According to ML-r²SCAN+rVV10, K2PoGePd (Cmcm) has a first moment of the normalized phonon density of states of 106 1/cm.
According to ML-r²SCAN+rVV10, SrH28C22O17 (P21) has a splitting between the lowest and second-lowest conduction bands of 0.02 eV.
At the ML-r²SCANh level, Na32Mn7MoO32 (P1) shows a μ_0M_s of 0.154 T.
According to ML-r²SCAN, Sr2LaFe9 (R-3m) has an rms Fermi velocity ⟨v_F²⟩^(1/2) of 2.40 ×10⁵ m/s.